Machine-learning estimates, not calculations

compound; symmetry; case; method; remark; result
alpha-quartz SiO2; P3221; Ga on Si's site next to interstitial vanadium (V, which isn't a vacancy); estimated HSE06; shallow levels aren't counted; (1-/2-) double acceptor level above the valence band 7.56 eV
wurtzite aluminum nitride; P63mc; defect pair of Ni substituting for Al and a Na interstitial; estimated HSE06; -; E_bind ((Ni_{Al}–Na_{i})¹⁻ formed from Ni_{Al}²⁻ + Na_{i}¹⁺, energy released on pairing) 1.69 eV
orthorhombic nickel monosilicide; Pnma; vacancy-mediated C diffusion on the Ni sublattice; ML-estimated r2SCAN; -; migration barrier 2.12 eV
α-tin monoxide; P4/nmm; defect pair of Ag substituting for Sn and F substituting for O; ML-predicted HSE06; -; E_bind ((Ag_{Sn}–F_{O})⁰ formed from Ag_{Sn}¹⁻ + F_{O}¹⁺, energy released on pairing) 0.48 eV
theta-Al2O3; C2/m; I on O's site next to interstitial Mn; ML-predicted HSE06; -; E_bind ((I_{O}–Mn_{i})⁰ formed from I_{O}⁰ + Mn_{i}⁰, energy released on pairing) 1.07 eV
diamond cubic Si; Fd-3m; Pd on Si's site next to interstitial Be; surrogate HSE06; shallow levels aren't counted; (0/1-) acceptor level above the valence band 0.91 eV
zircon (ZrSiO4); -; defect pair of Li substituting for Zr and a Si vacancy; estimated HSE06; -; E_bind (neutral defects, energy released on pairing) 1.46 eV
zinc-blende silicon carbide; -; defect pair of Pd substituting for Si and a C vacancy; ML-HSE06; shallow levels aren't counted; (0/1-) acceptor level above the valence band 2.08 eV
CuAu-I ordered In0.5Ga0.5As; P-4m2; defect pair of Ag substituting for In and an O interstitial, ordered mixed crystal; ML-HSE06; shallow levels aren't counted; (0/1-) acceptor level above the valence band 0.19 eV
La2O3; P-3m1; Lu migration by the interstitial mechanism, hexagonal, charge +3; surrogate r2SCAN; -; migration barrier 1.59 eV
alpha-calcium fluoride; -; defect pair of a N interstitial and a Na interstitial; surrogate HSE06; shallow levels aren't counted; (1+/0) donor level below the conduction band 5.66 eV
BAs; F-43m; Ta migration by the vacancy mechanism, zinc-blende, on B's site, paired with a vacancy of B, charge -3; surrogate HSE06; -; migration barrier 3.9 eV
rutile tin dioxide; P42/mnm; defect pair of Ca substituting for Sn and a Na interstitial; estimated HSE06; -; E_bind ((Ca_{Sn}–Na_{i})¹⁺ formed from Ca_{Sn}⁰ + Na_{i}¹⁺, energy released on pairing) 0.51 eV
rutile germanium dioxide; -; defect pair of Al substituting for Ge and a Li interstitial; estimated HSE06; -; E_bind ((Al_{Ge}–Li_{i})⁰ formed from Al_{Ge}¹⁻ + Li_{i}¹⁺, energy released on pairing) 0.52 eV
monoclinic zirconia; P21/c; defect pair of Sn substituting for Zr and a H interstitial; estimated HSE06; shallow levels aren't counted; (1-/3-) transition level above the valence band 4.51 eV
2H-molybdenum disulfide; -; defect pair of Na substituting for Mo and Nb substituting for Mo; surrogate HSE06; shallow levels aren't counted; (0/1-) acceptor level above the valence band 0.04 eV
zinc-blende indium phosphide; F-43m; vacancy-mediated S diffusion on the P sublattice, q=-2; ML-predicted HSE06; -; migration barrier 2.37 eV
monoclinic hafnium oxide; -; defect pair of P substituting for O and a native O interstitial; ML-estimated HSE06; shallow levels aren't counted; (1+/1-) transition level above the valence band 3.51 eV
β-silicon nitride; -; defect pair of Re substituting for Si and Zr substituting for Si; estimated HSE06; -; E_bind (Fermi level at the conduction band minimum, energy released on pairing) -0.63 eV
bixbyite yttrium oxide; Ia-3; Ba_{i} diffusion, q=+2; ML-predicted HSE06; -; migration barrier 1.78 eV
β-gallium oxide; C2/m; defect pair of As substituting for O and an O vacancy; surrogate HSE06; shallow levels aren't counted; (7+/5+) transition level below the conduction band 3.73 eV
2H-tungsten diselenide; -; defect pair of P substituting for Se and a F interstitial; ML-predicted HSE06; shallow levels aren't counted; (0/1-) acceptor level above the valence band 0.18 eV
C; Fd-3m; P on C's site next to interstitial F; ML-predicted HSE06; -; E_bind (neutral defects, energy released on pairing) 5.78 eV
zinc-blende ZnS; F-43m; vacancy-mediated As diffusion on the Zn sublattice, q=-1; surrogate r2SCAN; -; migration barrier 1.92 eV